Estimated by a model fitted to DFT

{"formula": "diamond-cubic germanium", "case": "C–Ga complex (C(i)–Ga(Ge))", "xc": "estimated HSE", "remark": "shallow levels aren't counted", "transition level above valence band (+1/0) [eV]": 0.1}
{"formula": "bixbyite scandia", "case": "Ni(i) diffusion, singly positive", "xc": "ML-r²SCAN", "migration barrier [eV]": 1.21}
{"formula": "quartz (silica)", "sg": "P3221", "case": "Re–Re complex (Re(Si)–Re(Si))", "xc": "ML-HSE", "binding energy (positive if they attract) (Re_Si(-1) + Re_Si(0) → Re_Si–Re_Si(-1)) [eV]": 1.59}
{"formula": "zinc-blende ZnSe", "sg": "F-43m", "case": "Sn on Zn's site next to Ta on Zn's site", "xc": "ML-estimated HSE", "remark": "shallow levels aren't counted", "transition level above valence band (+3/+1) [eV]": 1.21}
{"formula": "monoclinic hafnia", "case": "F–Se complex (F(i)–Se(O))", "xc": "surrogate HSE", "binding energy (positive if they attract) (Se_O(+4) + F_i(+1) → Se_O–F_i(+5)) [eV]": 2.52}
{"formula": "diamond cubic silicon", "case": "K–vacancy complex (K(i)–V(Si))", "xc": "estimated HSE", "binding energy (positive if they attract) (Fermi level at the conduction band's bottom) [eV]": 1.59}
{"formula": "zinc telluride (ZnTe)", "sg": "F-43m", "case": "Te–Mn complex (Te(i)–Mn(Zn))", "xc": "surrogate HSE", "binding energy (positive if they attract) (Mn_Zn(0) + Te_i(0) → Mn_Zn–Te_i(0)) [eV]": 0.53}
{"formula": "SnO2", "sg": "P42/mnm", "case": "N migration by the interstitial mechanism, rutile, charge -3", "xc": "ML-r²SCAN", "migration barrier [eV]": 1.48}
{"formula": "wurtzite beryllium oxide", "case": "N–Ga complex (N(i)–Ga(Be))", "xc": "ML-predicted HSE", "binding energy (positive if they attract) (between neutral defects) [eV]": 5.28}
{"formula": "rhombohedral LAO", "case": "Si–N complex (Si(Al)–N(O))", "xc": "estimated HSE", "remark": "shallow levels aren't counted", "transition level above valence band (+5/+4) [eV]": 0.35}
{"formula": "monoclinic zirconium dioxide", "case": "H–Cl complex (H(i)–Cl(i))", "xc": "ML-predicted HSE", "binding energy (positive if they attract) (between neutral defects) [eV]": 2.14}
{"formula": "HZO (HfZrO4)", "sg": "Pc", "case": "O–N complex (O(i)–N(O)), alloy in an ordered configuration", "xc": "ML-estimated HSE", "remark": "shallow levels aren't counted", "transition level above valence band (+2/+1) [eV]": 1.97}
{"formula": "rutile germania", "case": "vacancy–Sr complex (V(Ge)–Sr(Ge))", "xc": "estimated HSE", "binding energy (positive if they attract) (Sr_Ge(0) + v_Ge(0) → Sr_Ge–v_Ge(0)) [eV]": 3.21}
{"formula": "anatase titanium dioxide", "case": "Mn(i) diffusion, doubly positive", "xc": "estimated r²SCAN", "migration barrier [eV]": 0.76}
{"formula": "zircon (ZrSiO4)", "case": "vacancy–La complex (V(Zr)–La(Si))", "xc": "ML-estimated HSE", "remark": "shallow levels aren't counted", "transition level below conduction band (-4/-5) [eV]": 3.3}
{"formula": "2H-aluminum nitride", "case": "Na–Na complex (Na(Al)–Na(Al))", "xc": "surrogate HSE", "remark": "shallow levels aren't counted", "transition level above valence band (-2/-3) [eV]": 2.21}
{"formula": "c-indium(III) oxide", "case": "Ge–Ge complex (Ge(In)–Ge(In))", "xc": "ML-HSE", "binding energy (positive if they attract) (Ge_In(+1) + Ge_In(+1) → Ge_In–Ge_In(+2)) [eV]": -0.3}
{"formula": "wurtzite zinc oxide", "case": "N–Be complex (N(i)–Be(Zn))", "xc": "estimated HSE", "remark": "shallow levels aren't counted", "transition level above valence band (+1/0) [eV]": 1.25}
{"formula": "HfSiO4", "sg": "I41/amd", "case": "C on O's site next to P on Hf's site", "xc": "ML-HSE", "binding energy (positive if they attract) (between neutral defects) [eV]": 3.76}
{"formula": "cubic BAs", "sg": "F-43m", "case": "F on As's site next to P on B's site", "xc": "ML-HSE", "binding energy (positive if they attract) (between neutral defects) [eV]": 3.12}
{"formula": "zinc blende gallium phosphide", "case": "migration of the Li(Ga)–V(Ga) pair, net charge -5", "xc": "ML-HSE", "migration barrier [eV]": 1.84}
{"formula": "ceria (cerium dioxide)", "sg": "Fm-3m", "case": "Ni–Si complex (Ni(i)–Si(Ce))", "xc": "ML-estimated HSE", "binding energy (positive if they attract) (Si_Ce(0) + Ni_i(+1) → Si_Ce–Ni_i(+1)) [eV]": 1.15}
{"formula": "carbon (C)", "sg": "Fd-3m", "case": "vanadium interstitial defect adjacent to a lattice vacancy", "xc": "ML-estimated HSE", "binding energy (positive if they attract) (v_C(-2) + vanadium_i(0) → v_C–vanadium_i(-2)) [eV]": 7.7}
{"formula": "zinc blende SiGe", "sg": "F-43m", "case": "vacancy–Au complex (V(Ge)–Au(Ge)), alloy in an ordered configuration", "xc": "ML-estimated HSE", "binding energy (positive if they attract) (Au_Ge(-1) + v_Ge(0) → Au_Ge–v_Ge(-1)) [eV]": 1.34}